Neural-network predictions for real and hypothetical materials (not calculations):

ML-DFT (r2SCAN) gives Ru3Al8 (C2/m) a bulk modulus B of 156 GPa. ML-r2SCAN with spin–orbit coupling predicts that C₁₀H₁₀N₄O₂S₂ (P-1) has a conduction-electron spin splitting of 0.0 meV. ML-DFT (r2SCAN) predicts that Ag₃Ge₅Bi₆ (I-43m) has a F_vib including zero-point energy at 100 K of 6.4 meV atom⁻¹. ML-DFT (r2SCAN) gives Rh3InO2 (Pmmn) a transverse sound velocity of 2.42 km/s. ML-DFT (r2SCAN) predicts that Ga₃AuHf₄ (P4/mmm) has an elastic stiffness constant C12 of 92 GPa. ML-DFT (r2SCAN) predicts that Fr4AgLiGa2F12 (R-3m) (at 300 K) has a median v_g of heat-carrying phonons of 1.45 km/s. ML-DFT (r2SCAN) gives Rh₅NiMn₂ (Pbam) a magnitude of the spin polarization at the Fermi level of 0.9 %. ML-r2SCAN shifted to the HSE06 gap predicts that Mo₂AgSbO₈ (I-4) has a n(E ⊥ c) at 589 nm of 2.71.